Estimated by a model fitted to DFT

ML-r²SCAN+rVV10 run on CsCl-type PrMg(100)/trigonal BaZnO2(01-12) junction (remark: this method failed a lab check: work of separation) finished: work of separation = 1.9 J/m²
ML-r²SCAN+rVV10 run on W(110) on polar orthorhombic hafnia-structured HfO2(100) (remark: this method failed a lab check: a work of adhesion's change between two substrates) finished: work of separation = 2.2 J/m²
ML-r²SCAN+rVV10 run on monoclinic ZnV2O6(201)/rhombohedral YOF(0001) junction finished: work of separation = 0.6 J/m²
ML-r²SCAN+rVV10 run on B2 TmTl(111)/trigonal Ni2In3(0001) junction finished: work of separation = 2.2 J/m²
ML-r²SCAN+rVV10 run on tetragonal Nb5Te4(100)/cubic SrTl(100) junction finished: work of separation = 0.9 J/m²
ML-r²SCAN+rVV10 run on P2/c ScTaO4(110) on Ia-3 Tm2O3(110) finished: work of separation = 2.4 J/m²
ML-r²SCAN+rVV10 run on Os(0001) on CoSi(110) (remark: this method has passed no lab check, and failed one on pairs that react) finished: work of separation = 4.3 J/m²
ML-r²SCAN+rVV10 run on γ-Ni(111)/cubic Mo3Si(100) junction finished: work of separation = 4.5 J/m²
ML-r²SCAN+rVV10 run on hexagonal NbSe2(0001)/cubic YNiBi(110) junction (remark: this method failed a lab check: work of separation) finished: work of separation = 1.2 J/m²
ML-r²SCAN+rVV10 run on orthorhombic Ni2Si(101)/hexagonal C(0001) junction finished: work of separation = 0.5 J/m²
ML-r²SCAN+rVV10 run on C49 ZrSi2(021)/tetragonal BaTiO3(110) junction (remark: this method failed a lab check: work of separation) finished: work of separation = 1.3 J/m²
ML-r²SCAN+rVV10 run on cubic GaSb(100)/cubic PbF2(110) junction finished: work of separation = 0.6 J/m²